1. trigonal Li₈ZnNi₇O₁₆ (No. 164): ML-r2SCAN (remark: without LO-TO splitting) top optical phonon 648 cm⁻¹
2. ScGaO3 (Pnma): ML-PBE0 (remark: without LO-TO splitting) top optical phonon 694 cm⁻¹
3. triclinic Cs₆Tl₈O₁₂(O₂)₃ (No. 2): ML-r2SCAN (remark: without LO-TO splitting) top optical phonon 770 cm⁻¹
4. hexagonal Ti₆Ge (No. 174): ML-r2SCAN (remark: without LO-TO splitting) top optical phonon 296 cm⁻¹